Se in Ir at 400 K was studied in ML-DFT (r2SCAN), where its free energy change per solute atom on segregation from the bulk to grain boundaries equals -1.48 eV.

Within ML-DFT (r2SCAN), Pd-doped Al at 500 K is found to have a free energy change per solute atom on segregation from the bulk to grain boundaries of -0.38 eV.

Within ML-DFT (r2SCAN), Au-doped Pd at 450 K is found to have a free energy change per solute atom on segregation from the bulk to grain boundaries of -0.17 eV.

Within ML-DFT (r2SCAN), C-doped Mo at 600 K is found to have a free energy change per solute atom on segregation from the bulk to grain boundaries of -2.26 eV.